Approximate values from a learned model for possibly hypothetical materials:

With ML-HSE06+SOC, we obtain for the interface of GaAs with GaAs0.25P0.75 on a (001) ZnSe substrate (remark: this method failed a lab check) a band offset CBM(GaAs0.25P0.75) − CBM(GaAs) of 0.17 eV.